According to ML-r2SCAN+rVV10, bilayer CuCl(SH) (remark: this method failed a lab check) has a work of adhesion (W$_{ad}$) of 0.292 J m⁻².
According to ML-r2SCAN+rVV10, As$_{2}$CuZn (P6$_{3}$/mmc) has an estimated bandgap energy of 0.00 eV.
According to ML-r2SCAN+rVV10, the Cr(100)–SnO monolayer interface has a W$_{ad}$ (unrelaxed) of 2.53 J m⁻².
At the ML-r2SCAN+rVV10 level, monolayer SnS on Zn(0001) shows a W$_{ad}$ (unrelaxed) of 0.54 J m⁻².
According to ML-r2SCAN, Cr$_{5}$Mg$_{2}$S$_{8}$Sc$_{5}$Se$_{8}$ (P4/mmm) has a formation energy of -1.50 eV atom⁻¹.
At the ML-r2SCAN+rVV10 level, TiCoSb(100) [F$\bar{4}$3m] with a La$_{2}$BiO$_{2}$(101) [I4/mmm] overlayer (remark: this method failed a lab check) shows an ideal work of separation (W$_{sep}$) of 1.59 J m⁻².
According to an ML model of the study of adsorption in HSE06+D4 (starting from r2SCAN's structures), the (0001) facet of KTe$_{2}$Ti (P$\bar{3}$m1) has a ΔE$_{ads}$ of H (HSE06-D4) of 0.23 eV.
At the ML-r2SCAN+rVV10 level, CsN$_{3}$(101) [I4/mcm] with a VTc(110) [Pm$\bar{3}$m] overlayer (remark: this method failed a lab check) shows an ideal work of separation (W$_{sep}$) of 1.27 J m⁻².
At the ML-r2SCAN+rVV10 level, Hg3(SeO4)(WO3)2 (P21) shows a bulk modulus of 41.1 GPa.
According to ML-r2SCAN+rVV10, Cl$_{6}$KPoRb (Fdd2) has an effective mass of electrons of 2.12 m_0.
According to ML-r2SCAN, VIn/HfO$_{2}$, with 2 interfacial O atoms per nm² (remark: a learned potential made the glass) has a W$_{sep}$ (unrelaxed) of 1.72 J m⁻².
According to ML-r2SCAN+rVV10, amorphous Ge44Sb20Te36 (remark: a learned potential made the glass) has a material density of 5.62 g/cc.
According to ML-r2SCAN and r2SCAN+rVV10, BiInTe (Pnma) has a static k value of 19.2.
According to ML-r2SCAN, the (001) facet of Bi$_{2}$Cl$_{5}$O$_{5}$Y$_{3}$ (P2$_{1}$/m) has an IP of 7.72 eV.
At the ML-r2SCAN level, the (0001) facet of AsN$_{20}$STh$_{2}$Ti$_{19}$ (R$\bar{3}$m) shows a work function Φ of 5.26 eV.
At the ML-r2SCAN level, Mg-doped Cu at 400 K shows a free energy of grain boundary segregation of -0.50 eV.
According to ML-r2SCAN, amorphous SiO2/HfO2 with an oxide layer of 50% Be and 50% Eu (remark: a learned potential made the glass; this method failed a lab check; the HfO2 is largely crystalline) has a threshold voltage shift ΔV$_{th}$ of -0.238 V.
According to ML-r2SCAN, BaY on amorphous SiO2 (remark: a learned potential made the glass; this method failed a lab check) has an eWF of 2.81 eV.
According to ML-r2SCAN, Mn$_{3}$Pb/ZrO$_{2}$ (remark: a learned potential made the glass) has a W$_{sep}$ (unrelaxed) of 0.51 J m⁻².
At the ML-r2SCAN with HSE06 band edges level, the Ta$_{3}$B$_{4}$/GaSb(110) interface (remark: this method failed a lab check) shows a Schottky barrier Φ$_{n}$ of 0.22 eV.
At the ML-DD-RSH-CAM level, B on Si's site in Be2Si2AsP3 (C2) (remark: further charges may be stable) shows an ε(0/-) − E$_{v}$ of 0.04 eV.
At the ML-r2SCAN+rVV10 level, a film of Ag(111) on W$_{2}$B(101) (remark: this method failed a lab check) shows a separation work of 2.88 J m⁻².
According to ML-r2SCAN, Cr$_{3}$Ni/ZrO$_{2}$ (remark: a learned potential made the glass) has a W$_{sep}$ (unrelaxed) of 2.87 J m⁻².
At the ML-HSE06 level, non-crystalline 60SiO$_{2}$-34.7SrO-5.3Al$_{2}$O$_{3}$ (mol%) (remark: a learned potential made the glass) shows an estimated gap with tail states of 5.41 eV.
According to an ML model of the study of adsorption in HSE06 (starting from r2SCAN's structures), the (10$\bar{1}$) facet of O$_{4}$SbV (C2/m) has a NH$_{3}$ adsorption energy (HSE06) of -1.11 eV.
At the ML-r2SCAN+rVV10 with HSE06 band edges level, the W$_{5}$Si$_{3}$(110) [I4/mcm]/Zn$_{2}$SnO$_{4}$(010) [Imma] [spinel (110)] interface (remark: this method failed a lab check) shows a Schottky barrier Φ$_{n}$ of 0.07 eV.
According to ML-HSE06, the (100) surface of CoAsO4 (I41/amd) (from the bulk band edges) has an IP of 9.52 eV.
According to ML-HSE06, RbGeCl3 (Pnma) has an optical dielectric constant of 3.30.
According to ML-HSE06+SOC, the interface of AlGaAs (37.5% Al) with CdSSe (31.25% Se), strained to GaAs (110) (remark: this method failed a lab check) has a valence band lineup (Al$_{0.375}$Ga$_{0.625}$As measured from CdS$_{0.6875}$Se$_{0.3125}$) of 0.86 eV.
At the ML-HSE06+SOC level, AlAs0.3125Sb0.6875/Al0.6875Ga0.3125Sb on AlSb(110) (remark: this method failed a lab check) shows a valence band lineup (AlAs$_{0.3125}$Sb$_{0.6875}$ measured from Al$_{0.6875}$Ga$_{0.3125}$Sb) of -0.20 eV.
According to ML-r2SCAN+rVV10 with HSE06 band edges, a film of Os(0001) on LaPO$_{4}$(001) has a Schottky barrier Φ$_{n}$ of 3.53 eV.
At the ML-r2SCAN level, the (01$\bar{1}$) facet of Cs$_{4}$S$_{2}$SeZn (P$\bar{1}$) shows a surface formation energy of 0.16 J m⁻².